This document contains no calculations or measurements, only machine-learned estimates of what each named method would give. Some random noise has been added.

The surrogate HSE06 result for the association energy (neutral pair from neutral constituents, energy cost of separating the pair) of Mo on Al's site next to interstitial Nb in theta-Al2O3 (C2/m) is 3.06 eV.
The surrogate HSE06 data give the neutral complex binding energy for substitutional chromium on the Te site and one platinum atom in place of a host Te atom side by side in ML MoTe2 as 0.98 eV.
The surrogate HSE06 result for the binding energy Eb (neutral pair from neutral constituents, > 0 is attractive) of an As monovacancy adjacent to a Mo interstitial in zinc-blende BAs is 4.8 eV.
Entry for an In-on-Si substitution complexed with the Zr interstitial in beta-silicon nitride: surrogate HSE06 pairing energy (neutral pair from neutral constituents, energy released on pairing) = 5.5 eV.
Based on surrogate HSE06, the binding energy of the complex (isolated defects minus complex) for neutral defects for a S–Si defect pair (S_O–Si_O) in C-type scandium oxide is estimated at -0.2 eV.
The value we adopt for the surrogate HSE06 binding energy (positive if they attract) (between neutral defects) of interstitial Au next to interstitial Pt in β-Ga2O3 (C2/m) is about 2.6 eV.
In the case of a vacant antimony site complexed with interstitial hafnium in zincblende gallium antimonide, the E_bind (neutral pair from neutral constituents, energy cost of separating the pair) from surrogate HSE06 is 2.0 eV.
Based on surrogate HSE06, the binding energy (positive if they attract) (between neutral defects) for Li on Ti's site next to Sc on Ti's site in rutile TiO2 (P42/mnm) is estimated at -1.0 eV.
The pair binding energy for neutral pair from neutral constituents (energy released on pairing) for Cr on In's site next to vanadium on In's site in InGaZnO4 (P2/m, an ordered alloy), according to surrogate HSE06, is 0.5 eV.
Property: binding energy (positive if they attract) (between neutral defects); system: the Mn(i)-Mn(i) complex in zinc blende ZnS (F-43m); surrogate HSE06 value: 2.6 eV.
